Estimated by a model fitted to DFT

- Co(0001) on ZnWO4(010): estimated r2SCAN+rVV10 (remark: this method failed a lab check: a work of adhesion's change between two substrates) ideal work of separation (W_sep) 1.04 J/m²
- SrPd5(10-10) [P6/mmm] on TiO2(101) [P42/mnm]: estimated r2SCAN+rVV10 (remark: this method failed a lab check: work of separation) separation work 1.56 J/m²